Output of a DFT surrogate (not first-principles results)

Calculations on Ag and In on each other's sites in Ag2In2SeS3 in C2 (charge: 0) with ML-DFT (r2SCAN) yield an energy cost of swapping two nearby atoms of 1.1 eV.
With ML-DFT (r2SCAN), we obtain for In and N on each other's sites in Sr18In5N5 in Pn-3m (charge: 0) an energy cost of swapping two nearby atoms of 3.3 eV.
With ML-DFT (r2SCAN), we obtain for Ru and C on each other's sites in CRu3O8 in Immm (charge: 0) an energy cost of swapping two nearby atoms of 1.9 eV.
With ML-DFT (r2SCAN), we obtain for paired Ni-on-Sb and Sb-on-Ni antisites in NiSb in Pnma (charge: 0) an energy cost of swapping two nearby atoms of 3.7 eV.
With ML-DFT (r2SCAN), we obtain for paired Co-on-Ge and Ge-on-Co antisites in Co2GeO4 in R-3m (charge: 0) an energy cost of swapping two nearby atoms of 1.7 eV.
With ML-DFT (r2SCAN), we obtain for paired Ag-on-Mn and Mn-on-Ag antisites in AgMnF6 in P-1 (charge: 0) an energy cost of swapping two nearby atoms of 2.2 eV.
Calculations on Mg and Au on each other's sites in Sr8MgAu2 in C2/m (charge: 0) with ML-DFT (r2SCAN) yield an energy cost of swapping two nearby atoms of 0.3 eV.
With ML-DFT (r2SCAN), we obtain for paired Cd-on-Ag and Ag-on-Cd antisites in Ag3Cd2In in P2/c (charge: 0) an energy cost of swapping two nearby atoms of 0.1 eV.
With ML-DFT (r2SCAN), we obtain for paired As-on-Dy and Dy-on-As antisites in DyAs2 in P6422 (charge: 0) an energy cost of swapping two nearby atoms of 4.2 eV.
Calculations on paired V-on-Ru and Ru-on-V antisites in HfVRu2 in Fm-3m (charge: 0) with ML-DFT (r2SCAN) yield an energy cost of swapping two nearby atoms of 0.8 eV.
Calculations on paired Sn-on-Pd and Pd-on-Sn antisites in Y3Sn12PdRh2 in R-3 (charge: 0) with ML-DFT (r2SCAN) yield an energy cost of swapping two nearby atoms of 1.4 eV.
Calculations on paired Ba-on-Pt and Pt-on-Ba antisites in BaSr3Pt in Cmc21 (charge: 0) with ML-DFT (r2SCAN) yield an energy cost of swapping two nearby atoms of 2.8 eV.
With ML-DFT (r2SCAN), we obtain for paired P-on-Tl and Tl-on-P antisites in Tl2SbP3O9 in C2 (charge: 0) an energy cost of swapping two nearby atoms of 4.3 eV.
With ML-DFT (r2SCAN), we obtain for paired Ti-on-Zn and Zn-on-Ti antisites in Ti2ZnN in P63/mmc (charge: 0) an energy cost of swapping two nearby atoms of 3.0 eV.
With ML-DFT (r2SCAN), we obtain for paired O-on-Pt and Pt-on-O antisites in PtO in Pm-3m (charge: 0) an energy cost of swapping two nearby atoms of 4.4 eV.
With ML-DFT (r2SCAN), we obtain for Te and Se on each other's sites in Mg5SeTe4 in I4/mmm (charge: 0) an energy cost of swapping two nearby atoms of -0.1 eV.
With ML-DFT (r2SCAN), we obtain for paired Ga-on-Zn and Zn-on-Ga antisites in Zn4EuGaO7 in P63/mmc (charge: 0) an energy cost of swapping two nearby atoms of -0.1 eV.
With ML-DFT (r2SCAN), we obtain for paired Ba-on-Ti and Ti-on-Ba antisites in Ba2Ti3O8 in P-1 (charge: 0) an energy cost of swapping two nearby atoms of 3.6 eV.
Calculations on paired Ge-on-Pd and Pd-on-Ge antisites in SrPd2GeP in I4mm (charge: 0) with ML-DFT (r2SCAN) yield an energy cost of swapping two nearby atoms of 1.1 eV.
With ML-DFT (r2SCAN), we obtain for B and Nd on each other's sites in Li6Nd(BO3)3 in P21/c (charge: 0) an energy cost of swapping two nearby atoms of 4.5 eV.
Calculations on paired B-on-Ni and Ni-on-B antisites in LaNiBP in P4/nmm (charge: 0) with ML-DFT (r2SCAN) yield an energy cost of swapping two nearby atoms of 1.7 eV.
Calculations on paired Be-on-Mg and Mg-on-Be antisites in BeMgSi2As4 in I-4 (charge: 0) with ML-DFT (r2SCAN) yield an energy cost of swapping two nearby atoms of -0.1 eV.
Calculations on paired Ni-on-Rh and Rh-on-Ni antisites in NiRh2Se4 in Fd-3m (charge: 0) with ML-DFT (r2SCAN) yield an energy cost of swapping two nearby atoms of 0.7 eV.
With ML-DFT (r2SCAN), we obtain for Cr and Ge on each other's sites in BCrGe3 in P63/mmc (charge: 0) an energy cost of swapping two nearby atoms of 3.1 eV.